Values estimated by a neural network for possibly hypothetical materials (not calculations).

## amorphous Al68Ge26Ir6 oxynitride with 29% N
ML-r²SCAN+rVV10 results
remark: a learned potential made the glass
density: 4.03 g/cm³

## a-Ga13Lu7Ge36S44 (at.%)
ML-r²SCAN+rVV10 results
remark: a learned potential made the glass
density: 4.28 g/cm³

## a-(La2O3)0.481(SiO2)0.296(HfO2)0.163(BaO)0.059
ML-r²SCAN+rVV10 results
remark: a learned potential made the glass
density: 5.97 g/cm³

## a-(SiO2)0.817(Ta2O5)0.183
ML-r²SCAN+rVV10 results
remark: a learned potential made the glass
density: 3.91 g/cm³

## a-(ZnO)0.907(Al2O3)0.093
ML-r²SCAN+rVV10 results
remark: a learned potential made the glass
density: 5.02 g/cm³

## a-(SiO2)0.7(ZnO)0.21(HfO2)0.09
ML-r²SCAN+rVV10 results
remark: a learned potential made the glass
density: 3.30 g/cm³

## Co79W21 amorphous alloy (at.%)
ML-r²SCAN results
remark: a learned potential made the glass
density: 11.90 g/cm³

## amorphous Ge39Si28Se10Te23
ML-r²SCAN+rVV10 results
remark: a learned potential made the glass
density: 4.57 g/cm³

## a-Ti11Si56B33 (at.%)
ML-r²SCAN results
remark: a learned potential made the glass
density: 4.05 g/cm³

## a-(SiO2)0.552(P2O5)0.149(HfO2)0.299
ML-r²SCAN+rVV10 results
remark: a learned potential made the glass
density: 3.75 g/cm³

## a-(HfO2)0.74(La2O3)0.105(MgO)0.155
ML-r²SCAN+rVV10 results
remark: a learned potential made the glass
density: 8.18 g/cm³

## a-(Al2O3)0.282(SiO2)0.551(BaO)0.167
ML-r²SCAN+rVV10 results
remark: a learned potential made the glass
density: 3.03 g/cm³

## Co80Nb11B9 amorphous alloy (at.%)
ML-r²SCAN results
remark: a learned potential made the glass
density: 8.68 g/cm³

## amorphous Si79P14Co7 oxide
ML-r²SCAN+rVV10 results
remark: a learned potential made the glass
density: 2.38 g/cm³

## Zr77Cu9Al3B11 amorphous alloy (at.%)
ML-r²SCAN results
remark: a learned potential made the glass
density: 6.43 g/cm³

## a-(SiO2)0.601(P2O5)0.259(Al2O3)0.14
ML-r²SCAN+rVV10 results
remark: a learned potential made the glass
density: 2.35 g/cm³

## a-Ta60Zr35N5 (at.%)
ML-r²SCAN results
remark: a learned potential made the glass
density: 12.11 g/cm³

## a-(B2O3)0.45(Al2O3)0.217(SiO2)0.333
ML-r²SCAN+rVV10 results
remark: a learned potential made the glass
density: 2.14 g/cm³

## amorphous Zr64C36 oxynitride with 40% N
ML-r²SCAN+rVV10 results
remark: a learned potential made the glass
density: 5.15 g/cm³

## a-(SnO2)0.682(Ga2O3)0.117(MgO)0.201
ML-r²SCAN+rVV10 results
remark: a learned potential made the glass
density: 5.93 g/cm³

## amorphous Zn47Sb40In13 oxide
ML-r²SCAN+rVV10 results
remark: a learned potential made the glass
density: 6.07 g/cm³

## a-Ge36Sb11Se53 (at.%)
ML-r²SCAN+rVV10 results
remark: a learned potential made the glass
density: 4.83 g/cm³

## a-(In2O3)0.579(Ga2O3)0.175(GeO2)0.246
ML-r²SCAN+rVV10 results
remark: a learned potential made the glass
density: 6.27 g/cm³

## amorphous Si95Ti5 oxynitride with 10% N
ML-r²SCAN+rVV10 results
remark: a learned potential made the glass
density: 2.36 g/cm³

## a-(Bi2O3)0.587(PbO)0.206(WO3)0.206
ML-r²SCAN+rVV10 results
remark: a learned potential made the glass
density: 8.20 g/cm³

## a-Sc0.46Hf0.46Al0.08O1.034N0.464
ML-r²SCAN+rVV10 results
remark: a learned potential made the glass
density: 6.85 g/cm³

## Co70Hf18La7Li5 amorphous alloy (at.%)
ML-r²SCAN results
remark: a learned potential made the glass
density: 9.63 g/cm³

## a-Si0.61Lu0.21Zr0.18O0.967N0.618
ML-r²SCAN+rVV10 results
remark: a learned potential made the glass
density: 4.71 g/cm³

## amorphous Ti43Te34Mg23 oxide
ML-r²SCAN+rVV10 results
remark: a learned potential made the glass
density: 4.47 g/cm³

## amorphous Hf80Zr14Y6 oxynitride with 47% N
ML-r²SCAN+rVV10 results
remark: a learned potential made the glass
density: 9.15 g/cm³

## amorphous Al79Sr21 oxynitride with 31% N
ML-r²SCAN+rVV10 results
remark: a learned potential made the glass
density: 3.44 g/cm³

## amorphous Ga66Al34 oxide
ML-r²SCAN+rVV10 results
remark: a learned potential made the glass
density: 4.58 g/cm³